Estimates, from a fitted model

For each compound: ML-estimated elastic constant C44 [GPa]; ML-estimated Debye temperature [kelvin]; ML-estimated Young's modulus [GPa]; ML-estimated volume per atom V₀ [Å³]; ML-estimated bulk modulus K [GPa]
PrNb₀.₁₇V₀.₈₃O₃: 81, 456, 200, 12.07, 167
KCsCl2: 5.3, 176, 21.8, 34.9, 17.1
V₀.₉₉Se₀.₀₁: 33.8, 392, 102, 13.80, 158
La4V10Sn13: 58, 298, 136, 21.2, 89
LaHfO₄: 83, 437, 217, 13.97, 172
PrAgF₄: 22.7, 282, 69, 14.90, 77
TaCoCu: 94, 359, 224, 13.39, 198
Zr₆Ga₁₆Pd₇: 73, 320, 167, 16.42, 130
Sn₁.₆Ge₀.₄Se₃S (space group P3̄m1, #164): 11.8, 183, 38.4, 26.1, 28.2
ZnSb₂: 19.9, 233, 63, 29.6, 44.8
Os₀.₇₅Rh₀.₂₅: 214, 459, 556, 13.86, 361
AsSe₂: 11.5, 166, 28.0, 26.0, 17.0
Re₀.₉₅Cr₀.₀₅B₂: 266, 730, 638, 9.02, 361
Er₀.₈₅Ti₀.₁₅: 27.0, 191, 69, 28.5, 47.6
TbBrO4: 27.7, 304, 75, 15.00, 66
Dy2V3Si2Ag3O16: 35.2, 373, 104, 12.88, 107
Fe0.6Ir0.4: 123, 344, 229, 13.25, 211
Cu₄OF₆ (space group P6₃mc, #186): 31.6, 341, 76, 11.51, 72
Ge0.7Sn0.3: 44.1, 290, 86, 25.9, 65
BrCoPd: 13.4, 177, 46.4, 19.13, 45.0
Ba₄SbAsO: 18.1, 187, 53, 34.0, 38.1
Li₃Ag₃AsBr₃O₁₃: 12.9, 246, 37.3, 13.91, 40.5
Sr₀.₉₂₁₂Ca₀.₀₁₈₈Mn₀.₈₁Te₁.₁₇O₆: 41.5, 400, 122, 13.51, 96
Ca3Al2Sn3O12: 82, 572, 211, 11.81, 156
Au₄Mo₆O₃₀Ti₃: 23.7, 286, 66, 14.49, 52
LiCaF3: 45.2, 548, 106, 11.06, 75
CH₂LuRh₂: 41.2, 301, 133, 10.62, 157
LiPd₂As₂: 24.5, 238, 66, 16.71, 95
Y₄Zr₃Ir₄O₂₀: 76, 422, 192, 12.01, 176
Ge0.2Au0.8: 27.4, 141, 59, 17.19, 127
Na₄Pr₂SnO₆: 36.9, 361, 89, 15.44, 65
ZnCo: 106, 401, 161, 12.38, 147